| Crystal | Space group | System | Functional | Remark | Result |
|---|---|---|---|---|---|
| Ca2Pd3AlSn4 | P-4m2 | - | ML-r2SCAN | - | E_f -0.63 eV atom⁻¹ |
| Sr2NiPt | P4/ncc | Pt/Ni site exchange, charge: 0 | ML-r2SCAN | - | formation energy of a pair of neighbouring anti-site defects 0.59 eV |
| Ba4Zn2Sn2Se5S5 | P21/c | - | ML-r2SCAN | - | static relative permittivity 12.6 |
| BaZrTc2O8 | I41/a | - | ML-r2SCAN | - | predicted band gap Eg 0.49 eV |
| a-Si0.45Al0.33W0.22O2.06 | - | - | ML-r2SCAN | a learned potential made the glass | static relative permittivity 5.57 |
| amorphous titanium silicon aluminum yttrium oxynitride (Ti0.33Si0.33Al0.27Y0.07O1.4N0.287) | - | - | ML-HSE06 | a learned potential made the glass | predicted band gap including tail states 3.50 eV |
| YRh on 4H-SiC(000-1) | - | - | ML-r2SCAN | - | energy per unit interface area 1.27 J/m2 |
| LiAl5S8 | F-43m | - | ML-r2SCAN | - | modulus of rigidity 41.4 GPa |
| film of Pd3Si on a-HfSiO4 | - | - | ML-r2SCAN | a learned potential made the glass; this method failed a lab check | EWF 4.72 eV |
| La6Rh5Te | C2/m | (10-1) surface plane | ML-r2SCAN+rVV10 | - | vacuum work function 2.89 eV |
| barium zirconate/BiAlxY1−xO3 (x = 0.5), (001) orientation, at the in-plane lattice constant of PrScO3 | - | - | an ML model of a dielectric-dependent hybrid + spin-orbit coupling | this method failed a lab check | band offset CBM(BiAl0.5Y0.5O3) − CBM(BaZrO3) -0.85 eV |
| SrZn2P2(0001) [P-3m1] with a LiGa(110) [Fd-3m] overlayer | - | - | ML-r2SCAN+rVV10 with HSE06 band edges | this method failed a lab check | n-type Schottky barrier 0.73 eV |